- orthorhombic CsCrN3 (space group Pnma, No. 62): ML-r²SCAN+U and PBEsol+U strongest infrared line wavenumber 1238 1/cm
- rhombohedral Ti3ScCo4 (space group R-3m, No. 166): ML-DFT (r2SCAN) shear sound velocity 3.65 km s⁻¹
- monoclinic CoSbO4 (space group P2_1/c, No. 14), calculated at 300 K: ML-DFT (r2SCAN) median group velocity of heat-carrying phonons 3.86 km s⁻¹
- orthorhombic Ni3Bi (space group Pmmn, No. 59): ML-DFT (r2SCAN) root-mean-square Fermi velocity 3.07 ×10⁵ m/s
- monoclinic SrTi3Ga4O13 (space group C2, No. 5): ML-r²SCAN shifted to the HSE06 gap η_max of an ideal 0.5 μm thick solar cell (direct transitions only) 0.1 %
- rhombohedral HfThMg2Bi4O12 (space group R3, No. 146): ML-r²SCAN shifted to the HSE06 gap real part of the complex refractive index at 589 nm 2.32
- tetragonal osmium digermanide (space group I4/mcm, No. 140): ML-DFT (r2SCAN) lowest plasmon energy ħω_pl 20.3 eV
- triclinic AuNp(PO4)2 (space group P-1, No. 2), (001) surface: ML-DFT (r2SCAN) predicted band gap at the surface 0.39 eV
- orthorhombic Y2Si(VO4)2(V2O7) (space group P2_12_12, No. 18): ML-DFT (r2SCAN) electron polaron binding energy E_p 313 meV
- tetragonal Ca3Ga2O6 (space group I4/mmm, No. 139): ML-DFT (r2SCAN) pressure derivative of the band gap 30 meV/GPa
- rhombohedral Li2CaMg2Ge2 (space group R-3m, No. 166): ML-rev-vdW-DF2 mass density 2.93 g/cm³
- RbZn2(BO3)Cl2 (space group P-1), at 300 K: ML-DFT (r2SCAN) 90% thermal conductivity accumulation frequency 174 1/cm